{"compound": "K4BeAlRh3O9", "space_group": "P-6m2", "method": "ML-DFT-r2SCAN", "hole mass [m_e]": 5.8}
{"compound": "Sr6(BTa4O16)(TaO4)", "space_group": "I-4c2", "method": "ML-DFT-r2SCAN", "hole mass [m_e]": 3.3}